Approximate values from a learned model for materials that may not exist:

[ML-DFT (r2SCAN)] SrZnGa (P-6m2): Drude plasma energy (maximum over directions) = 5.44 eV
[ML-DFT (r2SCAN)] Au2Rh (I4/mmm): elastic stiffness constant C13 = 162 GPa
[ML-DFT (r2SCAN)] La2Pd3ZnSi4 (P-4m2): smallest eigenvalue of the unscreened plasma frequency tensor = 3.22 eV
[ML-DFT (r2SCAN)] CaScPd2 (P4/mmm): small-sphere absorption in water over the 700–1350 nm range = 5.10 μm²/μm³